Q: What does ML-r2SCAN+rVV10 with HSE06 band edges give for tetragonal tantalum dioxide (110) on spinel zinc chromite (100) (remark: this method failed a lab check)?
A: The electron Schottky barrier is 1.95 eV.

Task: estimate the ML-r2SCAN+rVV10 with HSE06 band edges result for Pm-3m YPd3(111) on P4/nmm NdOBr(001) (remark: this method failed a lab check; 4f levels left out).
Answer: electron Schottky barrier 1.53 eV

Q: What does ML-r2SCAN+rVV10 with HSE06 band edges give for fcc platinum(111) on rhombohedral RbSmS$_2$(10$\bar{1}$4), coincidence cell 3 (remark: this method failed a lab check; 4f levels left out)?
A: The electron Schottky barrier is 1.21 eV.

Task: estimate the ML-r2SCAN+rVV10 with HSE06 band edges result for Fm-3m Pt(111) on I4/mcm SrS2(100) (remark: this method failed a lab check).
Answer: electron Schottky barrier 1.95 eV

Q: What does ML-r2SCAN+rVV10 with HSE06 band edges give for Im-3m Mo(110) on Fm-3m Li2O(111) (remark: this method failed a lab check)?
A: The electron Schottky barrier is 4.73 eV.

Q: What does ML-r2SCAN+rVV10 with HSE06 band edges give for rhombohedral Bi$_3$Se$_4$(0001) on cubic germanium(111), coincidence cell 2 (remark: this method failed a lab check)?
A: The electron Schottky barrier is 0.60 eV.

Q: What does ML-r2SCAN+rVV10 with HSE06 band edges give for bcc sodium(100) on rhombohedral RbNdO$_2$(0001) (remark: this method failed a lab check; 4f levels left out)?
A: The electron Schottky barrier is 4.07 eV.

Q: What does ML-r2SCAN+rVV10 with HSE06 band edges give for Pnma PtGe(001) on C2/c MgGeO3(110) (remark: this method failed a lab check)?
A: The electron Schottky barrier is 0.56 eV.